Estimates for ideal, clean interfaces

Within surrogate r2SCAN+rVV10, the Ni (001)/rock salt-type NbC (110) interface (remark: this method has passed no lab check, and failed one on pairs that react) is found to have a work of interfacial separation per unit area of 4.49 J/m^2.

Within surrogate r2SCAN+rVV10, ZrIr₃ (100) on top of Ni₃Sn₄ (100) is found to have an interface separation energy of 3.98 J/m^2.